Predictions of a model fitted to DFT for real and hypothetical materials (not simulated directly)

MgGaBO4 in Cmcm (at 300 K) was studied in ML-r2SCAN, where its polycrystalline lattice thermal conductivity (100 nm grain size) equals 11.1 W/m·K.
Within ML-r2SCAN, Pb₂RuSbO₆ in #14 (at 300 K) is found to have a polycrystalline lattice thermal conductivity (100 nm grain size) of 1.54 W/m·K.